Calculated results with some random noise added

| crystal | space group | system | method | (0/-) CTL above the VBM [eV] |
|---|---|---|---|---|
| HfZrO4 | Pc | Y on Zr's site, an ordered alloy | approximate HSE06 hybrid DFT | 0.43 |
| baddeleyite-type hafnium oxide | - | O-site F | approximate HSE06 hybrid DFT | 5.34 |